Machine-learning estimates for known or invented materials

ordered Mg0.8Zn0.2Se (P3m1) (at 300 kelvin) was studied in ML-r2SCAN meta-GGA, where its CV equals 1.51 MJ/(m³ K).

Within ML-r2SCAN meta-GGA, SrSO4 (strontium sulphate) (Pnma) (at 300 kelvin) is found to have a CV of 2.16 MJ/(m³ K).

CBr2 (P6_3mc) (at 300 kelvin) was studied in ML-r²SCAN+rVV10, where its CV equals 1.34 MJ/(m³ K).

Ba3Ra4Sn3S12 (P-4) (at 300 K) was studied in ML-r²SCAN+rVV10, where its CV equals 1.31 MJ/(m³ K).

CrGeTe3 (R-3) (at 300 K) was studied in ML-r²SCAN+rVV10, where its CV equals 1.39 MJ/(m³ K).

NaCd2AlS4 (I-42m) (at 300 kelvin) was studied in ML-r2SCAN meta-GGA, where its CV equals 1.55 MJ/(m³ K).

Ag5NpO6 (C2/m) (at 300 kelvin) was studied in ML-r2SCAN meta-GGA, where its CV equals 2.50 MJ/(m³ K).

YOF (yttrium oxide fluoride) (Pnma) (at 300 kelvin) was studied in ML-r2SCAN meta-GGA, where its CV equals 2.62 MJ/(m³ K).

Mg3TeO6 (magnesium orthotellurate) (R-3) (at 300 kelvin) was studied in ML-r2SCAN meta-GGA, where its CV equals 2.75 MJ/(m³ K).

Na3Cd2Fe4N6O24 (Imma) (at 300 kelvin) was studied in ML-r²SCAN+U, where its CV equals 2.38 MJ/(m³ K).

KAgTeS3 (P2_1/c) (at 300 kelvin) was studied in ML-r²SCAN+rVV10, where its CV equals 1.50 MJ/(m³ K).

Within ML-r2SCAN meta-GGA, SrSi2S5 (Cmce) (at 300 kelvin) is found to have a CV of 1.50 MJ/(m³ K).

ZrTi2Ga2O9 (P2_1) (at 300 kelvin) was studied in ML-r2SCAN meta-GGA, where its CV equals 2.93 MJ/(m³ K).

Within ML-r2SCAN meta-GGA, Pr2ZnO4 (I4/mmm) (at 300 kelvin) is found to have a CV of 2.53 MJ/(m³ K).

α-PbO2-type magnesium difluoride (at 300 kelvin) was studied in ML-r2SCAN meta-GGA, where its CV equals 3.09 MJ/(m³ K).

Sr7CuPd2O12 (R32) (at 300 K) was studied in ML-r2SCAN meta-GGA, where its CV equals 2.45 MJ/(m³ K).

Within ML-r²SCAN+rVV10, YInSeS2 (P21/m) (at 300 K) is found to have a CV of 1.43 MJ/(m³ K).

YCrSe3 (Pnma) (at 300 K) was studied in ML-r²SCAN+rVV10, where its CV equals 1.82 MJ/(m³ K).

Within ML-r²SCAN+U+rVV10, AlBr3 (aluminium bromide) (P-1) (at 300 kelvin) is found to have a CV of 1.29 MJ/(m³ K).

Within ML-r²SCAN+U, Sr2FeFO6 (P2_1/c) (at 300 kelvin) is found to have a CV of 2.75 MJ/(m³ K).

MgPoF6 (R-3) (at 300 kelvin) was studied in ML-r2SCAN meta-GGA, where its CV equals 2.42 MJ/(m³ K).

Within ML-r²SCAN+U, Mg2HfSnO6 (R3) (at 300 kelvin) is found to have a CV of 2.77 MJ/(m³ K).

Within ML-r2SCAN meta-GGA, Ba2BeCdF8 (P2_1/c) (at 300 kelvin) is found to have a CV of 2.35 MJ/(m³ K).

Within ML-r²SCAN+rVV10, Ca2BiAlSe5 (Cmc2_1) (at 300 kelvin) is found to have a CV of 1.53 MJ/(m³ K).

La3LiGeO7 (P6_3) (at 300 kelvin) was studied in ML-r²SCAN+rVV10, where its CV equals 2.32 MJ/(m³ K).

Pr2Ti2O5Se2 (I4/mmm) (at 300 kelvin) was studied in ML-r2SCAN meta-GGA, where its CV equals 2.11 MJ/(m³ K).

Within ML-r2SCAN meta-GGA, Ag2Ga2GeS6 (Fdd2) (at 300 kelvin) is found to have a CV of 1.68 MJ/(m³ K).

Within ML-r²SCAN+U, MnTi(BO3)2 (R-3) (at 300 kelvin) is found to have a CV of 2.72 MJ/(m³ K).

Within ML-r²SCAN+rVV10, Sr3ScP3 (P213) (at 300 K) is found to have a CV of 1.45 MJ/(m³ K).

Within ML-r2SCAN meta-GGA, Bi2CuO4 (bismuth cuprate) (I4/mmm) (at 300 kelvin) is found to have a CV of 2.59 MJ/(m³ K).

Within ML-r2SCAN meta-GGA, LiHF2 (R-3m) (at 300 K) is found to have a CV of 3.05 MJ/(m³ K).

EuVO4 (I41/amd) (at 300 K) was studied in ML-r2SCAN meta-GGA, where its CV equals 2.25 MJ/(m³ K).